Machine-learning estimates, not calculations

crystal & method & remark & W$_{sep}$ [J m-2] \\
\hline
B2 VTc(100) with a WC-type MoP(10-11) overlayer & estimated r2SCAN+rVV10 & - & 5.1 \\
PuBr3-type DyCl$_{3}$(010) with an orthorhombic BiInO$_{3}$(100) overlayer & estimated r2SCAN+rVV10 & - & 0.4 \\
cubic SrO(100) with a cubic YIr$_{2}$(100) overlayer & estimated r2SCAN+rVV10 & this method failed a lab check: work of separation & 1.8 \\
monoclinic NbSb$_{2}$(20-1) with a hexagonal Ho(10-10) overlayer & estimated r2SCAN+rVV10 & - & 2.5 \\
P4/mmm NbIr(100) on P-3m1 Ni2In3(10-10) & estimated r2SCAN+rVV10 & - & 3.5 \\
cubic SrTiO$_{3}$(100) with a B$_{27}$-TiB(001) overlayer & estimated r2SCAN+rVV10 & this method failed a lab check: work of separation & 2.8 \\
cubic Ca(111) with an orthorhombic RuB$_{2}$(110) overlayer & estimated r2SCAN+rVV10 & - & 2.7 \\
trigonal Ac$_{2}$O$_{3}$(0001) with a hexagonal Nd(0001) overlayer & estimated r2SCAN+rVV10 & this method failed a lab check: work of separation & 1.3 \\